Estimates from a network trained on simulations for real and hypothetical materials (not calculations):

We ran ML-r²SCAN+rVV10 on IrO(CH4N2)(CH4PO3N2)(CH5PO3N2)2(OH)2 (space group P1) and found that its rigidity modulus is 10.4 GPa.
We ran ML-r²SCAN+rVV10 on AlCsSTe (space group Cc, no. 9) and found that its predicted bandgap energy is 3.18 eV.
We ran ML-DFT-r2SCAN on Co10Ga4HfMnPt6 (space group P4/mmm, no. 123) and found that its rigidity modulus is 81 GPa.
We ran ML-DFT-r2SCAN on amorphous Si35S15Se50 (remark: a learned potential made the glass) and found that its dielectric constant κ (static) is 5.77.
We ran ML-DFT-r2SCAN on C3Ge2Hf (space group Immm, no. 71) and found that its predicted bandgap energy is 0.00 eV.
When paired Mg-on-Mo and Mo-on-Mg antisites in Mg8Mo3 (space group C2/m, no. 12) (charge: 0) is calculated with ML-DFT-r2SCAN, the formation energy of a close antisite pair is 1.17 eV.
We ran ML-DFT-HSE06 on AgBaBiTe4Zn (space group R3m, no. 160) and found that its predicted bandgap energy is 0.86 eV.
We ran ML-DFT-r2SCAN on the (110) surface of Ti3InC (space group Cmcm) and found that its E_vac − E_F is 3.82 eV.